{"compound": "β-Al0.5In0.5GaO3/β-Al1.25In0.5Ga0.25O3 heterojunction, strained to β-Ga2O3 (−201)", "method": "an ML model of a dielectric-dependent hybrid + spin-orbit coupling", "remark": "this method failed a lab check", "conduction band offset of β-Al1.25In0.5Ga0.25O3 with respect to β-Al0.5In0.5GaO3 [eV]": 0.53}
{"compound": "β-AlGaO3/β-Al0.25In0.5Ga1.25O3 on β-Al0.5Ga1.5O3(001)", "method": "an ML model of a dielectric-dependent hybrid + spin-orbit coupling", "remark": "this method failed a lab check", "conduction band offset of β-Al0.25In0.5Ga1.25O3 with respect to β-AlGaO3 [eV]": -1.19}
{"compound": "β-Al0.5In0.5GaO3/β-Al0.5In0.25Ga1.25O3 on β-Al2O3(010)", "method": "an ML model of a dielectric-dependent hybrid + spin-orbit coupling", "remark": "this method failed a lab check", "conduction band offset of β-Al0.5In0.25Ga1.25O3 with respect to β-Al0.5In0.5GaO3 [eV]": 0.41}
{"compound": "NaTa0.75Nb0.25O3/LaScO3 heterojunction, strained to SrTiO3 (001)", "method": "an ML model of a dielectric-dependent hybrid + spin-orbit coupling", "remark": "this method failed a lab check", "conduction band offset of LaScO3 with respect to NaTa0.75Nb0.25O3 [eV]": 2.47}
{"compound": "β-Al0.75Ga1.25O3/β-Al0.5In0.25Ga1.25O3 on β-Al0.5In0.5GaO3(001)", "method": "an ML model of a dielectric-dependent hybrid + spin-orbit coupling", "remark": "this method failed a lab check", "conduction band offset of β-Al0.5In0.25Ga1.25O3 with respect to β-Al0.75Ga1.25O3 [eV]": -0.37}
{"compound": "β-Al0.25In0.5Ga1.25O3/β-Al0.75Ga1.25O3 heterojunction, strained to β-Al2O3 (010)", "method": "an ML model of a dielectric-dependent hybrid + spin-orbit coupling", "remark": "this method failed a lab check", "conduction band offset of β-Al0.75Ga1.25O3 with respect to β-Al0.25In0.5Ga1.25O3 [eV]": 1.26}
{"compound": "β-AlIn0.25Ga0.75O3/β-Al0.5In0.25Ga1.25O3 heterojunction, strained to β-Al0.5Ga1.5O3 (010)", "method": "an ML model of a dielectric-dependent hybrid + spin-orbit coupling", "remark": "this method failed a lab check", "conduction band offset of β-Al0.5In0.25Ga1.25O3 with respect to β-AlIn0.25Ga0.75O3 [eV]": -0.41}
{"compound": "LaScO3/Ca0.5Pb0.5ZrO3 heterojunction, strained to La0.5Y0.5ScO3 (001)", "method": "an ML model of a dielectric-dependent hybrid + spin-orbit coupling", "remark": "this method failed a lab check", "conduction band offset of Ca0.5Pb0.5ZrO3 with respect to LaScO3 [eV]": -0.88}
{"compound": "Ba0.5Sr0.5Sn0.5Ti0.5O3/KNbO3 heterojunction, strained to Ba0.5Pb0.5Zr0.5Ge0.5O3 (001)", "method": "an ML model of a dielectric-dependent hybrid + spin-orbit coupling", "remark": "this method failed a lab check", "conduction band offset of KNbO3 with respect to Ba0.5Sr0.5Sn0.5Ti0.5O3 [eV]": -1.82}
{"compound": "LaGaO3/PbTi0.25Ge0.75O3 on SmGaO3(001)", "method": "an ML model of a dielectric-dependent hybrid + spin-orbit coupling", "remark": "this method failed a lab check", "conduction band offset of PbTi0.25Ge0.75O3 with respect to LaGaO3 [eV]": -2.01}
{"compound": "β-Al0.75In0.5Ga0.75O3/β-Al1.25Ga0.75O3 heterojunction, strained to β-Al1.25In0.25Ga0.5O3 (001)", "method": "an ML model of a dielectric-dependent hybrid + spin-orbit coupling", "remark": "this method failed a lab check", "conduction band offset of β-Al1.25Ga0.75O3 with respect to β-Al0.75In0.5Ga0.75O3 [eV]": 1.15}
{"compound": "Ca0.5Pb0.5Zr0.25Ti0.75O3/KTaO3 on KTaTe3(001)", "method": "an ML model of a dielectric-dependent hybrid + spin-orbit coupling", "remark": "this method failed a lab check", "conduction band offset of KTaO3 with respect to Ca0.5Pb0.5Zr0.25Ti0.75O3 [eV]": 0.00}